In place of calculations or measurements, all entries below give a machine-learned model's estimate of what the named method would yield. Some random noise has been added.

Our estimated DFT (r2SCAN) estimate of the segregation energy (dopant energy at the best interface site minus that inside the semiconductor) for the C-on-Si substitution at the Si(001) face beneath a layer of Co (remark: an idealized interface) is -0.4 eV.
Entry for the PdIn/Ge(001) interface with a substitutional Si atom (remark: an idealized interface): estimated DFT (r2SCAN) segregation energy (best interface site versus semiconductor bulk, negative values favour pile-up) = -0.17 eV.
The entry for Ag(111)/Ta-terminated TaB$_2$(0001) with 5.2e14 Ti atoms per square centimetre between film and substrate (remark: this method has passed no lab check, and failed one on pairs that react) records the estimated r²SCAN+rVV10 relaxed separation energy per unit area as 4.04 J/m2.
The predicted binding energy E<sub>b</sub> for neutral pair from neutral constituents (> 0 is attractive) for an oxygen interstitial paired with a carbon-for-oxygen substitution in ferroelectric orthorhombic hafnium(IV) oxide, using estimated hybrid DFT (HSE06), is 3.4 eV.
In estimated hybrid DFT (HSE06), the binding energy (positive if they attract) (between neutral defects) associated with the Pd(i)-Cl(i) associate in Si is 0.8 eV.
